Within ML-r²SCAN, MgSO4 (#31) is found to have a me* of 0.51 m₀.

a-Si23.8K13.8Na2.5B1.7O58.2 was studied in ML-r²SCAN (remark: a learned potential made the glass), where its static dielectric constant ε0 equals 5.75.

Within an ML model of a dielectric-dependent hybrid+SOC, the β-Al0.75In0.25GaO3–β-(Al0.375Ga0.625)2O3 heterointerface, (010) orientation, at the in-plane lattice constant of β-Al0.25Ga1.75O3 (remark: this method failed a lab check) is found to have a conduction band offset of β-Al0.75Ga1.25O3 with respect to β-Al0.75In0.25GaO3 of 0.28 eV.

Y3Sn4GeAuSe11 (#11) was studied in ML-r2SCAN+rVV10, where its me* equals 0.44 m₀.